ML-HSE06 + SOC predicts that the junction between In0.8125Al0.1875As and Al0.875Ga0.125As, pseudomorphic on In0.625Al0.375As(001) (remark: this method failed a lab check) has a ΔEc (Al0.875Ga0.125As relative to In0.8125Al0.1875As) of 0.6 eV.
ML-r2SCAN+U gives In2Mn2O7 [Fd-3m] (at 300 K) an isotopically pure lattice thermal conductivity of 3.1 W/m-K.
ML-HSE06 gives O8SnTi2W [Cmc2_1, No. 36] a predicted electronic band gap of 2.2 eV.
ML-r2SCAN predicts that AuCu4P4Ru6 [Pnma, No. 62] has a modulus of rigidity (G) of 72 GPa.
ML-r2SCAN+rVV10 with HSE06 band edges gives P4132 Ta3Al2C(100) on P42/mnm ZrO2(100) (remark: this method failed a lab check) an n-type SBH of 1.0 eV.
ML-RPBE predicts that the (10-14) face of CuLi [R-3m, No. 166] has an energy of adsorption of CO (GGA-RPBE) of -0.7 eV.
ML-r2SCAN predicts that F2HInMo3Sc2 [Pmmn, No. 59] has a modulus of rigidity (G) of 53 GPa.
an ML model of the study of adsorption in HSE06 (starting from r2SCAN's structures) predicts that the (310) face of Pd8TiZn2 [C2/m, No. 12] has an E_ads of OH (HSE06) of -0.8 eV.
ML-r2SCAN+rVV10 predicts that Mo3Se31W13 [R3m, No. 160] has a modulus of rigidity (G) of 38 GPa.
ML-r2SCAN+rVV10 gives I4/mcm Ta5Ge3 (110) grown on Im-3m W (110) (remark: this method failed a lab check) a work of separation of 5.2 J m-2.
ML-r2SCAN with HSE06 band edges predicts that a VPd3 contact to GaAs (001) (remark: this method failed a lab check) has an n-type SBH of 0.7 eV.
ML-HSE06 predicts that O on F's site in NaAsF6 [R-3] (remark: further charges may be stable) has an acceptor ionization energy (0/−1) of 5.1 eV.